Crystal  Space group  System  Method  Remark  Result
SrBa8B6N12  P-4, #81  -  ML-r2SCAN  -  electron effective mass 0.74 m_e
AgSbSe  Pnma  (100) surface  ML-r2SCAN  -  work function 4.68 eV
SrNaI3 (10-17) surface  R-3, #148  -  ML-r2SCAN  -  surface energy 0.14 J/m2
In3Pd4Sr2Si  P-4m2, #115  -  ML-r2SCAN  -  predicted band gap 0.00 eV
Sc5SiN4 (0001) surface  R-3m, #166  -  ML-r2SCAN  -  work function 4.78 eV
BiNi2SbO8  P4, #75  absolute temperature 300 K  ML-r2SCAN+U  -  isotopically pure lattice thermal conductivity 10.0 W/(m K)
amorphous Co84Fe8B4Si4  -  -  ML-r2SCAN  a learned potential made the glass  formation energy 0.06 eV/atom
In8PtO8  I4/mmm, #139  -  ML-HSE06  -  electronic permittivity 5.77
ReO3 on ZnO(000-1)  -  -  ML-r2SCAN  -  interface energy 0.82 J/m²
Pd5In3/CdS(000-1)  -  -  ML-r2SCAN  -  interface energy 0.77 J/m²
In4MoAs2PdRu4  P21  -  ML-r2SCAN+rVV10  -  plasma frequency 2.12 eV
VNbSrO6  Pna21, #33  vanadium self-interstitial, at the allowed chemical potentials that minimize its formation energy  ML-r2SCAN with HSE06 band edges  further charges may be stable  formation energy with Fermi level in mid gap -1.56 eV
Sc2GeO5  Pnma, #62  -  ML-HSE06  -  electronic permittivity 3.96
MnCs6Te4 (11-20) surface  P63mc, #186  from the bulk band edges  ML-HSE06  -  ionization potential 3.02 eV
Mo2SnO8  P213, #198  -  ML-r2SCAN  -  electronic permittivity 3.27
Lu2OF4  P42/m, #84  -  ML-r2SCAN, quasi-harmonic to first order  -  mean linear thermal expansion at 300 K by r2SCAN 11.2 10⁻⁶/K